These notes report only estimates from a machine-learned model of what the named methods would give, not calculations or measurements. Some random noise has been added.

Checked the ML-estimated r2SCAN dopant segregation energy (positive if the dopant prefers the semiconductor interior to every interface site) for the amorphous Sc0.6La0.4O1.5/Si(001) interface with the Cu_i defect (remark: an idealized interface; a learned potential made the glass) and got -0.7 eV.
The ML-estimated r2SCAN value of the interfacial segregation energy for interstitial Ni at the Si(001) face beneath a layer of LaZn (remark: an idealized interface) is -1.6 eV.
For a system consisting of one Ag atom in an interstitial position at the junction of ScAl3 (Cu3Au type) and SiGe(001) (remark: an idealized interface), the ML-estimated r2SCAN segregation energy (dopant energy at the best interface site minus that inside the semiconductor) is about -2.9 eV.
If ML-estimated r2SCAN is used for an interstitial Co atom at the Si(111) face beneath a layer of MoNi4 (relaxed from COD 1523776) (remark: an idealized interface), the resulting interfacial segregation energy (energy at the preferred interface site, taking the semiconductor interior as zero) is -1.8 eV.
ML-estimated r2SCAN | the B_Si substitutional defect located at the Si(001)/Nb4N5 boundary (remark: an idealized interface) | segregation energy (final minus initial energy as the dopant leaves the semiconductor interior for the best interface site) | -0.53 eV
The ML-estimated r2SCAN result for the interface segregation energy (referenced to the dopant inside the semiconductor, negative if the best interface site attracts it) of Na at an interstitial site at the plane of contact between NbGe2 and Ge(110) (remark: an idealized interface) is about -1.86 eV.
If ML-estimated r2SCAN is used for the V3Ge (relaxed from COD 1538974)/Si(110) interface with an interstitial Cl atom (remark: an idealized interface), the resulting dopant segregation energy (positive if the dopant prefers the semiconductor interior to every interface site) is about -3.60 eV.
Checked the ML-estimated r2SCAN segregation energy per dopant atom for the Ni_i defect in the interfacial region of Sr5Ge3 (relaxed from COD 8101451)/Si(110) (remark: an idealized interface) and got -1.6 eV.
